Task: estimate the ML-r²SCAN+rVV10 result for a-C:H (16 at.% H, ρ = 2.559 g/cm³) (remark: a learned potential made the glass).
Answer: Young's modulus 417 GPa

Task: estimate the ML-r²SCAN+rVV10 result for amorphous Sb12Se75S13 (remark: a learned potential made the glass).
Answer: Young's modulus 13.3 GPa

Q: What does ML-r²SCAN give for iron-niobium-silicon metallic glass (78 at.% Fe, 14 at.% Nb and 8 at.% Si) (remark: a learned potential made the glass; the modulus is about 15% above a fully relaxed glass's)?
A: The Young's modulus is 146 GPa.

Task: estimate the ML-r²SCAN+rVV10 result for amorphous Si48Al38Mg14 oxide (remark: a learned potential made the glass).
Answer: Young's modulus 94 GPa

Q: What does ML-r²SCAN+rVV10 give for amorphous La62Se38 oxide (remark: a learned potential made the glass)?
A: The Young's modulus is 58 GPa.

Task: estimate the ML-r²SCAN+rVV10 result for amorphous silver-arsenic-antimony-selenium (21 at.% Ag, 8 at.% As, 23 at.% Sb and 48 at.% Se) (remark: a learned potential made the glass).
Answer: Young's modulus 26.7 GPa

Q: What does ML-r²SCAN+rVV10 give for a-W22.9Al3.4O73.7 (remark: a learned potential made the glass)?
A: The Young's modulus is 38.4 GPa.

Q: What does ML-r²SCAN+rVV10 give for a-Zr17.5Ta12.5Ti1.2O68.8 (remark: a learned potential made the glass)?
A: The Young's modulus is 118 GPa.

Q: What does ML-r²SCAN+rVV10 give for a-Sn19.3Ga11.1Al3.6Ge1.8O64.2 (remark: a learned potential made the glass)?
A: The Young's modulus is 130 GPa.

Q: What does ML-r²SCAN+rVV10 give for amorphous Ge85Pb15 oxide (remark: a learned potential made the glass)?
A: The Young's modulus is 43.4 GPa.

Task: estimate the ML-r²SCAN+rVV10 result for amorphous silver-germanium-selenium-sulfur (26 at.% Ag, 8 at.% Ge, 35 at.% Se and 31 at.% S) (remark: a learned potential made the glass).
Answer: Young's modulus 28.7 GPa

Q: What does ML-r²SCAN+rVV10 give for a-Si0.354C0.646:H (21 at.% H, ρ = 1.773 g/cm³) (remark: a learned potential made the glass)?
A: The Young's modulus is 98 GPa.